Estimates for ideal, clean interfaces

{"compound": "GaP(111)B [F-43m] on top of C(111) [Fd-3m]", "method": "ML-r2SCAN+rVV10", "work of separation [J m⁻²]": 3.7}